crystal & symmetry & case & functional & remark & result \\
\hline
amorphous Sn₀.₆₈Si₀.₂₁Ga₀.₁₁O₁.₉₄₅ & - & - & ML-r²SCAN & a learned potential made the glass & static dielectric constant 11.9 \\
La8Lu3Mg4Ta14Ga2 & P-31m & - & ML-r²SCAN & - & bulk modulus 69 GPa \\
Pt₃Mo & No. 194 & neutral platinum vacancy (V_Pt), Pt-rich limit & ML-r²SCAN & - & formation energy 1.31 eV \\
HfSiO₄ covered by crystalline Al₃Tc, interfacial oxygen 2 nm⁻² & - & - & ML-r²SCAN & a learned potential made the glass; this method failed a lab check & effective work function 4.15 eV \\
PtSnIn₁₀MgBa & No. 123 & - & ML-r²SCAN & - & plasma frequency 5.13 eV \\
Al₄Ni₄Zr₃ & No. 71 & - & ML-r²SCAN & - & shear modulus 63 GPa \\
Pd₂Ga–InGaAs₂ (001) interface & - & - & ML-r2SCAN with HSE06 band edges & this method failed a lab check & electron barrier 0.06 eV \\
(202̄5) BBr₂ surface & No. 166 & from the bulk band edges & ML-r2SCAN+U+rVV10 & - & ionization energy 6.83 eV \\